1. Si0.0625Ge0.9375/Si0.28125Ge0.65625Sn0.0625 on Si(001): ML-HSE06+SOC (remark: this method failed a lab check) valence band offset (Si0.0625Ge0.9375 relative to Si0.28125Ge0.65625Sn0.0625) 0.1 eV
2. Cu3Au(111)–TaN-ended ε-Fe2N-structured Ta2N(11−21) interface: ML-r²SCAN+rVV10 (remark: this method failed a lab check) interface separation energy 3.2 J/m2